| compound | space group | case | theory | E_form [eV] |
|---|---|---|---|---|
| Ru2MgO6 | P-31m, trigonal | neutral vacant O site, O-rich | ML-DFT (r2SCAN) | 2.95 |
| CdAu4Ge2S7 | Cc, monoclinic | neutral vacant Ge site, Ge-rich | ML-DFT (r2SCAN) | 2.70 |
| Zr5InSb3 | C2 | neutral In vacancy, In-rich | ML-DFT (r2SCAN) | 1.92 |
| Mg2La2CaO6 | I4/mmm, tetragonal | neutral vacant O site, O-rich | ML-DFT (r2SCAN) | 6.29 |
| Ca3EuMn2O8 | P4mm | neutral Mn vacancy, Mn-rich | ML-r²SCAN+U | 5.77 |
| Na3AgSe2 | Ibam | neutral Se vacancy, Se-rich | ML-DFT (r2SCAN) | 3.29 |
| melilite-type dibarium magnesium disilicate | - | neutral vacant O site, O-rich | ML-DFT (r2SCAN) | 6.02 |
| Ta3SiC | Cmcm, orthorhombic | neutral vacant Si site, Si-rich | ML-DFT (r2SCAN) | 2.46 |
| Ga2CdZn3S3O4 | R3m, rhombohedral | neutral vacant O site, O-rich | ML-r²SCAN+rVV10 | 3.69 |
| Ga6Cu7Co | R-3m, rhombohedral | neutral vacant Cu site, Cu-rich | ML-DFT (r2SCAN) | -0.06 |
| ZrReGe | P-62m | neutral Ge vacancy, Ge-rich | ML-DFT (r2SCAN) | 3.55 |
| AlO (aluminum(II) oxide) | Fm-3m, cubic | neutral vacant Al site, Al-rich | ML-DFT (r2SCAN) | -0.25 |